Output of a DFT surrogate for real and hypothetical materials

interface between TiPdGe and GaN(10-10) | ML-r²SCAN with HSE06 band edges (remark: this method failed a lab check) | n-SBH 0.69 eV
NbNi3 on InAlAs2(001) | ML-r²SCAN with HSE06 band edges (remark: this method failed a lab check) | n-SBH 0.62 eV
Hf on SiGe(001) | ML-r²SCAN with HSE06 band edges (remark: this method failed a lab check) | n-SBH 0.43 eV
interface between Ti and 4H-SiC(0001) | ML-r²SCAN with HSE06 band edges (remark: this method failed a lab check) | n-SBH 1.22 eV
interface between Y5Sn3 and ZnO(0001) | ML-r²SCAN with HSE06 band edges (remark: this method failed a lab check) | n-SBH -0.50 eV
interface between PdSn3 and CdS(10-10) | ML-r²SCAN with HSE06 band edges (remark: this method failed a lab check) | n-SBH 0.26 eV
interface between YRh and 3C-SiC(001) | ML-r²SCAN with HSE06 band edges (remark: this method failed a lab check) | n-SBH 0.52 eV
interface between RhSn2 and Ge(111) | ML-r²SCAN with HSE06 band edges (remark: this method failed a lab check) | n-SBH 0.67 eV
interface between PtSn2 and AlGaAs2(001) | ML-r²SCAN with HSE06 band edges (remark: this method failed a lab check) | n-SBH 1.04 eV
interface between Ta2C and AlSb(001) | ML-r²SCAN with HSE06 band edges (remark: this method failed a lab check) | n-SBH 0.90 eV
interface between Ti5Sn3 and Si(001) | ML-r²SCAN with HSE06 band edges (remark: this method failed a lab check) | n-SBH 0.34 eV
interface between Ca5Si3 and Ge(110) | ML-r²SCAN with HSE06 band edges (remark: this method failed a lab check) | n-SBH 0.63 eV
interface between MoN and InGaP2(001) | ML-r²SCAN with HSE06 band edges (remark: this method failed a lab check) | n-SBH 0.80 eV
LaB6 on diamond(001) | ML-r²SCAN with HSE06 band edges (remark: this method failed a lab check) | n-SBH 4.50 eV
VZn3 on GaN(0001) | ML-r²SCAN with HSE06 band edges (remark: this method failed a lab check) | n-SBH 0.88 eV
interface between Pt and diamond(001) | ML-r²SCAN with HSE06 band edges (remark: this method failed a lab check) | n-SBH 4.43 eV
Hf on AlN(0001) | ML-r²SCAN with HSE06 band edges (remark: this method failed a lab check) | n-SBH 2.99 eV
YSe on ZnO(10-10) | ML-r²SCAN with HSE06 band edges (remark: this method failed a lab check) | n-SBH -0.07 eV
interface between ZrN and GaN(000-1) | ML-r²SCAN with HSE06 band edges (remark: this method failed a lab check) | n-SBH 0.43 eV
interface between ScAu and InAlP2(110) | ML-r²SCAN with HSE06 band edges (remark: this method failed a lab check) | n-SBH 0.90 eV
RhO2 on AlGaN2(000-1) | ML-r²SCAN with HSE06 band edges (remark: this method failed a lab check) | n-SBH 3.28 eV
interface between Ta5B6 and 3C-SiC(001) | ML-r²SCAN with HSE06 band edges (remark: this method failed a lab check) | n-SBH 0.60 eV
interface between YPd3 and Cd2SeTe(001) | ML-r²SCAN with HSE06 band edges (remark: this method failed a lab check) | n-SBH -0.15 eV
Er3Si5 on N-terminated diamond(110) | ML-r²SCAN with HSE06 band edges (remark: this method failed a lab check; 4f levels left out) | n-SBH 2.46 eV
interface between Nb3In and Si(001) | ML-r²SCAN with HSE06 band edges (remark: this method failed a lab check) | n-SBH 0.32 eV
interface between Zn and ZnO(0001) | ML-r²SCAN with HSE06 band edges (remark: this method failed a lab check) | n-SBH -0.11 eV
NbCr2 on AlGaN2(0001) | ML-r²SCAN with HSE06 band edges (remark: this method failed a lab check) | n-SBH 1.30 eV
interface between LaS and Ge(110) | ML-r²SCAN with HSE06 band edges (remark: this method failed a lab check) | n-SBH 0.74 eV
YPt3 on ZnTe(110) | ML-r²SCAN with HSE06 band edges (remark: this method failed a lab check) | n-SBH 1.08 eV
interface between PtSn and β-Ga2O3(001) | ML-r²SCAN with HSE06 band edges (remark: this method failed a lab check) | n-SBH 1.05 eV
interface between Fe3Ga and Si(110), with Se segregation | ML-r²SCAN with HSE06 band edges (remark: this method failed a lab check) | n-SBH 0.33 eV
Mo2S3 on diamond(001) | ML-r²SCAN with HSE06 band edges (remark: this method failed a lab check) | n-SBH 3.91 eV